Estimates, from a fitted model

Columns: ML-estimated bandgap [electronvolts]; ML-estimated Debye temperature θ_D [kelvin]; ML-estimated CTE [10⁻⁶/K]; ML-estimated melting point [K]; ML-estimated rigidity [GPa]
Ca0.9Cu0.1MnSi2O6 (C2/c): 3.82 556 9 1500 58
CsSi5BO12: 7.75 556 9 1400 49
Cu1.89Ag0.11ZnSnSe4: 1.00 245 9 1100 24
Zn0.95Mn0.05Ga2Se4: 2.43 256 9 1400 26
Mg2.97Y0.03Sb2: 0.83 226 22 1300 16
Ba2Re3S9: 1.00 207 13 1500 21
Hf0.3Mg2Ti0.7O4: 4.09 637 9 2100 90
Sr2MgSb2: 1.20 226 15 1400 21
Al0.76In0.24N: 4.03 700 4.4 2300 100
In0.74Ga0.26AgTe2: 1.06 163 7.6 1000 15
Bi4BrCl3S4: 1.85 161 21 810 15
Al0.85Ga0.15Sb0.1As0.9: 1.90 365 4.6 1600 41
TlIBAs2HO9: 3.61 257 20 790 19
TbBiO3: 2.84 288 10 1700 44
Cu4P2Br3: 1.98 201 18 790 17
Pd0.8Cu0.2Cl: 1.42 188 19 710 13
Na0.4K1.6PtC4I2N4: 3.23 167 28 640 7.5
Mg2SeO: 4.36 456 13 1900 52
Sr4SbAsO: 1.41 257 16 1700 31
monoclinic Mg2TiAs2O9 (P21/c): 3.64 521 6.4 1400 51
LaGaO2: 2.11 308 14 1600 40
rhombohedral TbBr2.6Cl0.4 (R-3): 4.84 143 25 1100 9
HgSm0.6In1.4Te4: 0.91 151 11 1000 15
Tl2SnHgS4: 1.80 144 14 870 12
InSc3S6 (P21/m): 1.92 344 11 1600 34
Cs2CdF2.4Cl1.6: 5.31 190 24 900 13
SnNaS2: 1.29 266 20 1000 22
TbV2FeO8: 1.90 425 5.1 1500 45
In(CuTe)3: 0.81 203 12 1100 20
LaGa3Se6: 2.21 228 11 1300 22
Sr3S3ClO8: 5.40 329 19 1200 25
monoclinic OsBiS (P21/c): 0.62 308 8 1500 80